formula  symmetry  functional  elastic constant (C11) [GPa]
Ni<sub>2</sub>SiP  Pmmn  ML-r2SCAN  268
C<sub>5</sub>H<sub>4</sub>CuN<sub>3</sub>O  Pnma  ML-r2SCAN+rVV10  27
Hf<sub>9</sub>In<sub>4</sub>P<sub>2</sub>C<sub>6</sub>  I-4m2  ML-r2SCAN  313
BaNiB<sub>2</sub>O<sub>5</sub>  P1  ML-r2SCAN+U  149
Pu<sub>2</sub>Tc<sub>14</sub>Ag<sub>7</sub>Sn  R-3m  ML-r2SCAN  255
Zr<sub>5</sub>W<sub>4</sub>Mg  P4/mmm  ML-r2SCAN  220
Hf5ZrN6  P63/mmc  ML-r2SCAN  508
BiCaTeO<sub>6</sub>  P-31c  ML-r2SCAN  217